ML estimates for possibly hypothetical materials (not first-principles results):

Task: estimate the ML-HSE06 result for BaCuAl3Si3O12 (P-3).
Answer: electronic permittivity 2.53

Q: What does ML-HSE06 give for P$_2$O$_5$ (P4$_2$/ncm)?
A: The electronic permittivity is 2.56.

Q: What does ML-r²SCANh give for KSrBAs$_2$O$_8$ (Cc)?
A: The electronic permittivity is 2.61.

Task: estimate the ML-r2SCAN result for RbHSO$_4$ (P1).
Answer: electronic permittivity 2.18

Q: What does ML-r2SCAN give for Rb$_2$TaSbO$_6$ (Fm-3m)?
A: The electronic permittivity by r2SCAN is 4.40.

Task: estimate the ML-HSE06 result for Ba$_2$La$_2$V$_5$SbO$_{23}$ (P2$_1$/m).
Answer: electronic permittivity 3.50

Task: estimate the ML-HSE06 result for Ag2Cd7S8 (P-4m2).
Answer: electronic permittivity 5.43

Q: What does ML-r2SCAN give for CsBa$_2$Sr$_2$Ca$_2$H$_5$S$_4$ (C2/m)?
A: The electronic permittivity by r2SCAN is 3.96.